Estimated by a model fitted to DFT

| Compound | Symmetry | Case | Functional | Remark | Result |
|---|---|---|---|---|---|
| InGaZnO4 | P2/m | Nb_In substitution next to an extra, interstitial O atom, an ordered alloy | surrogate HSE06 | shallow levels aren't counted | transition level above valence band (+2/0) 1.87 eV |
| beta-Si3N4 | - | Li occupying one Si site with a single Be atom replacing Si as its nearest neighbour | ML-HSE06 | shallow levels aren't counted | ε(-2/-3) − E_V 2.33 eV |